Estimated by a model fitted to DFT

ML-estimated HSE06 gives interstitial La atoms with charge +1 in 4H-SiC a long-range migration barrier of 2.39 eV.